{"formula": "(130) Al1 K1 O2 surface", "sg": "No. 15", "case": "from the bulk band edges", "xc": "ML-DFT-HSE06", "E_vac − E_VBM [eV]": 5.97}
{"formula": "TaN-terminated ε-TaN-type TaN(112̄1)/CoAl(110) interface", "xc": "ML-r2SCAN+rVV10", "remark": "this method failed a lab check", "ideal work of separation [J/m^2]": 3.13}
{"formula": "Cr1 F6 In1 Sb1", "sg": "No. 1", "xc": "ML-r2SCAN+U and HSE06", "static dielectric constant": 13.6}
{"formula": "F8 Ga1 Zn2", "sg": "No. 2", "xc": "ML-r2SCAN+rVV10", "predicted bandgap [eV]": 0.00}